Compound & Symmetry & Case & Functional & Remark & Result \\
\hline
film of TaNi3 on GaAs(110) & - & - & ML-r2SCAN with HSE06 band edges & this method failed a lab check & electron barrier 0.57 eV \\
interface of PbHf0.75Sn0.25O3 with LaLu0.75Y0.25O3, (001) orientation, at the in-plane lattice constant of BaTiO3 & - & - & an ML model of a dielectric-dependent hybrid + SOC & this method failed a lab check & electron barrier from the first layer into the second 3.27 eV \\
Ti3Ta5Si9As7 & #194 & - & ML-r²SCAN & - & bulk modulus 154 GPa \\
Ca3B2P4 & #64 & - & ML-r²SCAN & - & bulk modulus 61 GPa \\
Li3Si2GeRh3O12 & #62 & - & ML-PBEsol+U & - & static permittivity 9.1 \\
amorphous Si42B40Ba9Al9 oxide & - & - & ML-r2SCAN+rVV10 & a learned potential made the glass & formation energy -2.87 eV/atom \\
MgCu2 on N-terminated diamond(110) & - & - & ML-r²SCAN & - & interface energy 5.06 J/m² \\
Pb(111) on Si3N4(10−10) (β-silicon nitride structure) & - & - & ML-r2SCAN+rVV10 with HSE06 band edges & - & electron barrier 3.60 eV \\
intermetallic Sc2Rh4ZnAl & #123 & (210)-oriented surface & ML-r²SCAN & - & surface energy 2.16 J/m2 \\
Bi2Al4O9(100) [Pbam]/SrBi2Ta2O9(100) [Cmc21] & - & - & ML-r2SCAN+rVV10 with HSE06 band edges & - & valence offset (film less substrate) 0.99 eV \\
C18H20Ag2N4O6Zn2 & P-1 & - & ML-r2SCAN+rVV10 & - & bulk modulus 19.2 GPa \\
intermetallic Zn5Ga3Al3 & #5 & - & ML-r²SCAN & - & estimated band gap 0.00 eV \\
Te0.33Ga0.3Ge0.15Al0.14Se0.08 glass & - & - & ML-r2SCAN+D3 & a learned potential made the glass & formation energy -0.34 eV/atom \\
LaGa2In8 & C2/m & - & ML-r²SCAN & - & estimated band gap 0.00 eV \\
intermetallic Sc3CoAl3Sn2 & #189 & - & ML-r²SCAN & - & bulk modulus 92 GPa \\
yttrium vanadium sulfide YVS4 & #88 & Mg-for-Y substitution & ML-HSE06 & further charges may be stable & transition level above valence band (0/-1) 0.15 eV \\
potassium protactinium oxide K3PaO4 & #65 & neutral vacant O site, O-rich growth conditions & ML-r²SCAN & - & defect formation energy 6.29 eV \\
intermetallic Hf2Ti2Ag & #139 & - & ML-r²SCAN & - & bulk modulus 113 GPa \\
amorphous Al41As33Ta26 oxide & - & - & ML-r²SCAN & a learned potential made the glass & formation energy -2.69 eV/atom \\
amorphous Zr0.6Lu0.4O1.8 on 4H-SiC & - & - & ML-r2SCAN with hybrid band edges & a learned potential made the glass; this method failed a lab check & electron barrier 0.37 eV \\
amorphous SiO2–HfO2 dielectric stack incorporating a layer of Po–Ra–O with cation fractions of 50% Po and 50% Ra & - & - & ML-r²SCAN & a learned potential made the glass; this method failed a lab check; the HfO2 is largely crystalline & threshold shift -1.317 V \\
Be3B2C3 & #59 & - & ML-r2SCAN+rVV10 & - & mean lattice thermal conductivity with one isotope of each element at 300 K by the Boltzmann equation in r2SCAN 71 W/(m K) \\
Pm-3n Nb3Te(100) on Fd-3m Si(110) & - & - & ML-r2SCAN+rVV10 with HSE06 band edges & this method failed a lab check & electron barrier 0.57 eV \\
Ni(111) on Y2Si2O7(111) (thortveitite structure) & - & - & ML-r2SCAN+rVV10 & this method failed a lab check & work of separation 1.09 J/m² \\